These calculated values have been blurred a little, so none is exact.

The approximate r2SCAN+rVV10 with HSE06 band edges prediction for the valence-band edge of CuAlTe₂ above that of HfS₂ of a film of CuAlTe₂(001) [I-42d] on HfS₂(0001) [P-3m1] is 0.8 eV.
Our approximate r2SCAN meta-GGA estimate of the shift of the VBO and CBO (In₀.₅Al₀.₅As − InP) for Ga replacing Al or In at the interface of In₀.₅Al₀.₅As grown on InP(001) (1.43×10¹⁴ atoms/cm²) is about -0.01 eV.
If approximate HSE06 hybrid DFT is used for Al replacing Ga or In at the interface of In₀.₂₅Ga₀.₇₅N grown on GaN(0001) (2.85×10¹⁴ atoms/cm²), the resulting site energy when replacing gallium in the interior of In₀.₂₅Ga₀.₇₅N, with the main interface site taken as zero is -0.03 eV.
With approximate HSE06 hybrid DFT, the change in the band offsets of Si₀.₅Ge₀.₅ relative to Si for nitrogen substituted for germanium or silicon at the interface of Si₀.₅Ge₀.₅ grown on Si(110) (1.19×10¹⁴ atoms/cm²) (remark: another sort of site lies lower; the alloy is an ordered stand-in) is -0.02 eV.
For diffusion of Be-site In via Be vacancies in beryllium oxide (BeO) (P6₃mc, No. 186, wurtzite, -1 charge state), approximate r2SCAN meta-GGA gives the ΔEm for migration in the (0 0 1) plane as about 2.1 eV.
The segregation energy from bulk Si₀.₅Ge₀.₅ obtained with approximate r2SCAN meta-GGA for carbon substituted for germanium or silicon at the interface of Si₀.₅Ge₀.₅ grown on Si(110) (0.6×10¹⁴ atoms/cm²) (remark: the alloy is an ordered stand-in) is about -0.1 eV.
With exchange and correlation described by approximate r2SCAN meta-GGA, the upper limit of the migration energy for three-dimensional diffusion for Siᵢ migration in lanthanum oxide (La₂O₃) (P-3m1, No. 164, hexagonal, neutral) is about 1.4 eV.
